MoSi2 [C2/m], (010) surface by ML-r²SCAN → adsorption energy of NH3 calculated with the r²SCAN functional -1.0 eV
amorphous Ca39Zr21Si20Al20 oxide by ML-r²SCAN (remark: a learned potential made the glass) → static relative permittivity 12
KNaLa2V2O8 (001) [P4mm, No. 99] by ML-r²SCAN → surface formation energy 0.3 J/m^2
PdCu3 on diamond(001) by ML-r²SCAN → energy per unit interface area 4.3 J/m^2
Zr5Sc12AlIn12 [Cmmm] by ML-r²SCAN → free-carrier plasma frequency 2.1 eV
amorphous As11Te35Se54 by ML-r2SCAN with HSE06's shift (remark: a learned potential made the glass; this method failed a lab check) → estimated Tauc gap 0.9 eV
As [R-3m, No. 166], La in dilute solid solution by ML-r2SCAN+rVV10 → dissolution energy from the elemental solute -1.1 eV
1L GeS in contact with RuO2(110) by ML-r2SCAN+rVV10 → work of adhesion W_adh for rigid separation 2.1 J/m^2